Surrogate-model predictions

{"formula": "tetragonal Nb5Ge3(110) deposited on rhombohedral KLaO2(10-14)", "xc": "ML-predicted r2SCAN+rVV10", "remark": "this method failed a lab check: work of separation", "interface separation energy [J m-2]": 1.43}
{"formula": "bcc Mo(110) deposited on hexagonal FeSn(0001)", "xc": "ML-predicted r2SCAN+rVV10", "interface separation energy [J m-2]": 4.58}
{"formula": "orthorhombic OsP2(010) deposited on orthorhombic Ca2SiO4(010)", "xc": "ML-predicted r2SCAN+rVV10", "interface separation energy [J m-2]": 0.86}
{"formula": "orthorhombic AuSn4(010) deposited on fluorite-type PrH2(111)", "xc": "ML-predicted r2SCAN+rVV10", "interface separation energy [J m-2]": 1.31}
{"formula": "P63mc CdSe(0001)A on P63/mmc Li3P(10-10)", "xc": "ML-predicted r2SCAN+rVV10", "interface separation energy [J m-2]": 1.2}
{"formula": "cubic BeS(110) deposited on rhombohedral Th3N4(0001)", "xc": "ML-predicted r2SCAN+rVV10", "interface separation energy [J m-2]": 1.21}
{"formula": "P3121 IrGe4(10-11) on P63/mmc CuS(0001)", "xc": "ML-predicted r2SCAN+rVV10", "interface separation energy [J m-2]": 1.37}
{"formula": "cubic YZn(111) deposited on cubic LuRh2(111)", "xc": "ML-predicted r2SCAN+rVV10", "interface separation energy [J m-2]": 4.59}
{"formula": "trigonal Ti2O(10-10) deposited on monoclinic Ta6S(001)", "xc": "ML-predicted r2SCAN+rVV10", "interface separation energy [J m-2]": 4.57}
{"formula": "cubic SrO(100) deposited on rock-salt LiI(100)", "xc": "ML-predicted r2SCAN+rVV10", "interface separation energy [J m-2]": 0.51}
{"formula": "hexagonal Re(0001) deposited on fcc Rh(100)", "xc": "ML-predicted r2SCAN+rVV10", "interface separation energy [J m-2]": 5.37}
{"formula": "Immm Sr2PdO3(001) on Fm-3m HfO2(111)", "xc": "ML-predicted r2SCAN+rVV10", "interface separation energy [J m-2]": 0.65}
{"formula": "CoAl(110)/WSi2(001) interface", "xc": "ML-predicted r2SCAN+rVV10", "remark": "this method has passed no lab check, and failed one on pairs that react", "work of interfacial separation per unit area [J m-2]": 3.8}
{"formula": "bcc Mo(110) deposited on α-V2C(110)", "xc": "ML-predicted r2SCAN+rVV10", "interface separation energy [J m-2]": 5.06}
{"formula": "pyrite-type CuS2(110) deposited on tetragonal Co2B(101)", "xc": "ML-predicted r2SCAN+rVV10", "interface separation energy [J m-2]": 2.53}
{"formula": "rhombohedral MoB2(01-12) deposited on tetragonal TiGa3(001)", "xc": "ML-predicted r2SCAN+rVV10", "interface separation energy [J m-2]": 3.63}
{"formula": "hexagonal InN(10-10) deposited on hexagonal GaN(11-20)", "xc": "ML-predicted r2SCAN+rVV10", "interface separation energy [J m-2]": 1.98}
{"formula": "Mn5Si3-type Y5Si3(10-10) deposited on tetragonal LaCuOSe(100)", "xc": "ML-predicted r2SCAN+rVV10", "remark": "this method failed a lab check: work of separation", "interface separation energy [J m-2]": 1.8}
{"formula": "Fm-3m Pb(100) on P-3m1 CaCd2Sb2(01-11)", "xc": "ML-predicted r2SCAN+rVV10", "remark": "this method failed a lab check: work of separation", "interface separation energy [J m-2]": 0.6}
{"formula": "I4/mcm W2B(101) on P-3m1 CaMg2Sb2(10-11)", "xc": "ML-predicted r2SCAN+rVV10", "remark": "this method failed a lab check: work of separation", "interface separation energy [J m-2]": 2.07}
{"formula": "Cu3Au-type PaIr3(100) deposited on β-YSF(10-10)", "xc": "ML-predicted r2SCAN+rVV10", "remark": "this method failed a lab check: work of separation", "interface separation energy [J m-2]": 1.58}
{"formula": "tetragonal Nb3B2(110) deposited on SiO2(101) (I-42d)", "xc": "ML-predicted r2SCAN+rVV10", "remark": "this method failed a lab check: work of separation", "interface separation energy [J m-2]": 2.87}
{"formula": "P4/mbm Nb3B2(100) on Cmcm SrSn(111)", "xc": "ML-predicted r2SCAN+rVV10", "interface separation energy [J m-2]": 2.29}
{"formula": "rhombohedral Bi4Se3(0001) deposited on rhombohedral GeSb2Te4(0001)", "xc": "ML-predicted r2SCAN+rVV10", "remark": "this method failed a lab check: work of separation", "interface separation energy [J m-2]": 0.4}